Learned estimates of DFT results for real and hypothetical materials

ML-r2SCAN run on Ti16AlGa3Rh8 (P-6m2) finished: σ_abs/V for a small spherical nanoparticle in water at λ = 700–1350 nm = 4.04 μm²/μm³
ML-r2SCAN+rVV10 run on Ca3Be2As4 (C2/m) finished: σ_abs/V for a small spherical nanoparticle in water at λ = 700–1350 nm = 1.13 μm²/μm³
ML-r2SCAN run on LaAl2VGa6Cu4 (P-1) finished: σ_abs/V for a small spherical nanoparticle in water at λ = 700–1350 nm = 3.63 μm²/μm³
ML-r2SCAN run on Ba4NiFe3 (Pmm2) finished: σ_abs/V for a small spherical nanoparticle in water at λ = 700–1350 nm = 7.04 μm²/μm³
ML-r2SCAN+rVV10 run on Nb5Cu2SnTe12 (Cmce) finished: σ_abs/V for a small spherical nanoparticle in water at λ = 700–1350 nm = 4.66 μm²/μm³
ML-r2SCAN run on LaCaAlRh (F-43m) finished: σ_abs/V for a small spherical nanoparticle in water at λ = 700–1350 nm = 8.7 μm²/μm³
ML-r2SCAN+rVV10 run on Ce3VSb5 (P6_3/mcm) finished: σ_abs/V for a small spherical nanoparticle in water at λ = 700–1350 nm = 4.63 μm²/μm³
ML-r2SCAN run on Ge3Cu2Zn (P4/mmm) finished: σ_abs/V for a small spherical nanoparticle in water at λ = 700–1350 nm = 1.99 μm²/μm³